Rough figures, taken from calculations and perturbed at random

Q: What does approximate HSE06 give for the Sr_Hf-Ta_Hf complex in monoclinic HfO2?
A: The thermodynamic -2/-3 level above the valence band is 5.51 eV.